Estimates, from a fitted model

# ML-estimated forbidden gap [electronvolts]; ML-estimated bulk modulus K [gigapascals]; ML-estimated Debye θ [K]; ML-estimated formation enthalpy per atom [eV/atom]
CuGa0.25In0.75Te2 (I-42d), 1.05, 44, 200, -0.34
Ca9Zn6GaN11, 2.05, 90, 450, -0.77
Sc2S2Te, 1.45, 52, 300, -1.92
Be2.4Zn0.6N2, 3.79, 190, 950, -1.01
Ba3AlP2.25As0.75, 1.16, 40, 230, -1.20
Nd1.8Gd0.2InNbO7, 3.86, 150, 440, -3.16
P2Y4O11, 6.84, 140, 500, -3.60
Rb9Dy4Nb3S18, 2.33, 31, 210, -1.69
Li2MgSi, 0.96, 42, 570, -0.32
Li2BaSnTe4, 1.14, 24, 160, -1.03
S2Te, 1.82, 16, 180, 0.00
NaBi3(BrSe2)2, 1.03, 31, 160, -0.63
SrAg8Te5, 0.58, 49, 150, -0.38
Ba0.2Ca1.8ZnWO6 (I4/m), 3.64, 140, 410, -2.72
BaCs4Br6, 6.56, 15, 130, -2.24
Ge0.67Sn0.33Sb4Te7, 0.37, 35, 170, -0.16
Mn2GeTe4, 0.73, 28, 170, -0.36
Cd2MoSeO7 (P2_1), 4.08, 48, 260, -1.52
CsSb0.25Cr0.75S2, 1.38, 28, 190, -1.07
CrSb2Cl2O11, 2.83, 24, 240, -0.81
GdPb2O4, 2.43, 61, 230, -2.08
Mn0.56Sn0.44Se, 1.04, 38, 200, -0.62
CsHf0.16W1.84O6, 3.30, 77, 280, -2.36
Ba3P2Se8, 2.26, 32, 190, -1.31
Eu4BiClO7, 2.40, 110, 300, -3.00
Sr0.8Zn2.2CdO4, 2.87, 110, 350, -1.91
MnGa2Se2S2, 3.02, 46, 260, -0.87
KNdCdSe3 (Cmcm), 2.42, 28, 180, -1.53
Cs2AgBi0.18Sb0.82Br6, 2.14, 23, 140, -1.23
La0.49Bi1.51S3, 0.94, 49, 220, -0.81
YbHoS3, 2.02, 79, 270, -2.28
ZnH4(ClO)2, 6.31, 19, 260, -1.19